Source of all values: a machine-learned model estimating the named method's output, not calculations or measurements. Some random noise has been added.

The defect binding energy (pair and separate parts all uncharged, positive means bound) for the nearest-neighbour configuration of F substituting for S and a single Co atom replacing W in bulk 2H-WS2, according to surrogate HSE06, is about 2.5 eV.
The value we adopt for the surrogate HSE06 neutral-pair binding energy (positive when the pair is more stable than its separate neutral parts) of W on the B sublattice with an interstitial S atom as its nearest neighbour in cubic BN is about 2.39 eV.
According to surrogate HSE06, the defect-defect binding energy for S on the O sublattice and Sc occupying one Ga site on neighbouring sites in crystalline InGaZnO4, with Ga and Zn ordered in rows (remark: all defects neutral) equals about 0.3 eV.
Q: What is the surrogate HSE06 defect binding energy (pair and separate parts all uncharged, positive means bound) for an extra Al atom between lattice sites directly beside the P-on-La substitution in rhombohedral LaAlO3? A: 4.8 eV.
The surrogate HSE06 data give the binding energy (cost of moving the two defects far apart, all species neutral) for the O monovacancy next to the Au_Al substitutional defect in α-Al2O3 as 7.11 eV.
Density functional theory with surrogate HSE06 puts the pairwise binding energy for the Ga-on-Zn substitution and Pt at an interstitial site side by side in zinc-blende ZnTe (remark: all defects neutral) at 0.7 eV.
In the case of a defect pair in bixbyite Sc2O3 with interstitial Cu next to the Y_Sc substitutional defect, the neutral-pair binding energy from surrogate HSE06 is about 0.66 eV.
The surrogate HSE06 data give the neutral-pair binding energy (positive when the pair is more stable than its separate neutral parts) for the nearest-neighbour pair of a single Cr interstitial and substitutional Sb on the S site in MoS2 (P63/mmc) as about 0.96 eV.
The short answer is that the surrogate HSE06 defect-pair binding energy for the nearest-neighbour configuration of one C atom in an interstitial position and one Cu atom in an interstitial position in fluorite CeO2 (remark: all defects neutral) is 2.7 eV.
Within the surrogate HSE06 approximation, the binding energy (cost of moving the two defects far apart, all species neutral) for the Bi_Te substitutional defect paired with Zr on the Cd sublattice at nearest-neighbour distance in CdTe takes the value 1.3 eV.
Based on surrogate HSE06, the neutral complex binding energy for P at a site normally held by O adjacent to a single H interstitial in SnO2 (P42/mnm) is estimated at 1.48 eV.
The surrogate HSE06 pair stabilization energy (energy saved by combining two neutral defects into a neutral complex) for the nearest-neighbour configuration of Sb on the S sublattice and interstitial Mn in MoS2 (P63/mmc) is 1.0 eV.
